Surrogate-model predictions

Compound & Theory & Interface separation energy [J/m²] \\
\hline
Fd-3m LaRh2(111) on Cmcm ZrGe2(010) & ML-predicted r2SCAN+rVV10 & 3.08 \\